At the ML-r2SCAN level, trigonal MgAu3Al (P-3c1, No. 165) shows a plasma frequency of 6.59 eV.

At the ML-r2SCAN level, tetragonal ErTiIr6 (P4/mmm, No. 123) shows a plasma frequency of 5.36 eV.

According to ML-r2SCAN, trigonal Hf3Ga3Rh5Au5 (P312, No. 149) has a plasma frequency of 3.24 eV.

According to ML-r2SCAN, tetragonal La12Ni2Bi5Te9Se2 (P4/nmm, No. 129) has a plasma frequency of 2.36 eV.

At the ML-r2SCAN+U level, triclinic Ce6NbAg4Pt8 (P1, No. 1) shows a plasma frequency of 1.80 eV.

At the ML-r2SCAN+rVV10 level, tetragonal Li2TaO4 (P-42m, No. 111) shows a plasma frequency of 1.67 eV.

At the ML-r2SCAN level, trigonal Fe4Ag4Pt9Au5 (P-3m1, No. 164) shows a plasma frequency of 5.13 eV.

At the ML-r2SCAN, from the Fermi surface level, orthorhombic Pt3Fe (Cmmm, No. 65) shows a mean plasma frequency of 6.62 eV.

According to ML-r2SCAN+rVV10, tetragonal La2ScSn2 (P4/mbm, No. 127) has a plasma frequency of 1.94 eV.

According to ML-r2SCAN, YFeB2W (P1) has a plasma frequency of 1.92 eV.

According to ML-r2SCAN, Sr7Ca2Si4Ag10 (Immm) has a plasma frequency of 2.56 eV.

At the ML-r2SCAN, from the Fermi surface level, orthorhombic HfNb3 (Cmcm, No. 63) shows a mean plasma frequency of 5.54 eV.

At the ML-r2SCAN level, orthorhombic Nb5Mo3 (Pmm2, No. 25) shows a plasma frequency of 6.97 eV.

According to ML-r2SCAN, from the Fermi surface, orthorhombic La5IrPb2 (Pbam, No. 55) has a mean plasma frequency of 1.73 eV.

According to ML-r2SCAN+U, rhombohedral Sr3CrTa2O9 (R-3m, No. 166) has a plasma frequency of 2.33 eV.

At the ML-r2SCAN level, tetragonal BaTi2SiAsN5 (P4_2/mmc, No. 131) shows a plasma frequency of 2.82 eV.